crystal, space group, theory, bulk modulus [GPa]
MgCu3Si2, Immm, ML-r2SCAN meta-GGA, 114
ZnBe2Hf3N6, C222, ML-r2SCAN meta-GGA, 205